Estimates for ideal, clean interfaces

With ML-estimated r2SCAN+rVV10, we obtain for Pnma LaAsTe(101) on I-42m Cu2CdSnS4(001) a work per unit area to separate the interface into two free surfaces of 0.51 J m-2.

With ML-estimated r2SCAN+rVV10, we obtain for Pnma CaZrO3(001) on F-43m YNiBi(110) a work per unit area to separate the interface into two free surfaces of 1.08 J m-2.

Calculations on tetragonal ZrAl3(001)/cubic KBr(100) with ML-estimated r2SCAN+rVV10 (remark: this method failed a lab check: work of separation) yield a work per unit area to separate the interface into two free surfaces of 0.27 J m-2.

Calculations on Pu2C3-type Y2C3(110)/cubic YPt3(110) with ML-estimated r2SCAN+rVV10 yield a work per unit area to separate the interface into two free surfaces of 4.12 J m-2.

With ML-estimated r2SCAN+rVV10, we obtain for hexagonal Al5C3N(0001)/rhombohedral SnSb2Te4(0001) a work per unit area to separate the interface into two free surfaces of 0.38 J m-2.

Calculations on tetragonal HfH2(101)/rhombohedral Zr3O(10-11) with ML-estimated r2SCAN+rVV10 yield a work per unit area to separate the interface into two free surfaces of 2.58 J m-2.

Calculations on trigonal V6C5(0001)/antiperovskite Ti3InN(111) with ML-estimated r2SCAN+rVV10 yield a work per unit area to separate the interface into two free surfaces of 5.45 J m-2.

Calculations on P4/mbm YB4(100) on P4/mmm K2PtCl4(100) with ML-estimated r2SCAN+rVV10 (remark: this method failed a lab check: work of separation) yield a work per unit area to separate the interface into two free surfaces of 0.72 J m-2.

Calculations on tetragonal TaO2(100)/fcc Co(111) with ML-estimated r2SCAN+rVV10 yield a work per unit area to separate the interface into two free surfaces of 1.92 J m-2.

Calculations on R-3 ZnSnF6(01-12) on I41/amd SrCu2O2(100) with ML-estimated r2SCAN+rVV10 yield a work per unit area to separate the interface into two free surfaces of 0.7 J m-2.

With ML-estimated r2SCAN+rVV10, we obtain for P6/mmm YB2(11-20) on Pm-3m CuAu3(100) a work per unit area to separate the interface into two free surfaces of 3.29 J m-2.

Calculations on orthorhombic Ag2BaSnSe4(010)/hexagonal LaSeF(0001) with ML-estimated r2SCAN+rVV10 yield a work per unit area to separate the interface into two free surfaces of 0.64 J m-2.

With ML-estimated r2SCAN+rVV10, we obtain for orthorhombic Y4C5(110)/fcc Pb(100) a work per unit area to separate the interface into two free surfaces of 1.37 J m-2.

Calculations on Cmcm FeAl6(001) on R-3m RbHoSe2(0001) with ML-estimated r2SCAN+rVV10 (remark: this method failed a lab check: work of separation) yield a work per unit area to separate the interface into two free surfaces of 0.25 J m-2.

Calculations on Pnma Ni3B(001) on I41/amd WB(001) with ML-estimated r2SCAN+rVV10 yield a work per unit area to separate the interface into two free surfaces of 4.95 J m-2.

Calculations on cubic Fe(111)/hexagonal Zr3Al3C5(0001) with ML-estimated r2SCAN+rVV10 yield a work per unit area to separate the interface into two free surfaces of 2.82 J m-2.